Estimates, from a fitted model

# ML-estimated elastic constant c11 [GPa]; ML-estimated volume per atom [Å³]; ML-estimated enthalpy of formation [eV atom⁻¹]; ML-estimated thermal conductivity λ [W/(m K)]; ML-estimated volume modulus [GPa]
O0.85S0.15 is 13.0, 15.7, -0.32, 2.12, 6.4
TiPdCl is 114, 17.8, -1.03, 2.19, 71
LiZnF3 is 136, 10.3, -2.86, 3.65, 79
Ti2Sc2O7 is 361, 11.1, -3.56, 3.24, 195
MgP2 is 76, 22, -0.53, 7.2, 51
Br0.7Cl0.3 is 11.4, 32, -0.11, 0.80, 7.9
TaNiSe is 199, 15.8, -0.51, 4.59, 125
SiMo5P2 (I4/mcm) is 402, 14.1, -0.49, 15.2, 251